Estimated by a model fitted to DFT

[ML-HSE06] θ-Al2O3, C-on-Al substitution and the Cl_i defect side by side (remark: shallow levels aren't counted): E(+2/+1) − E_VBM = 1.72 eV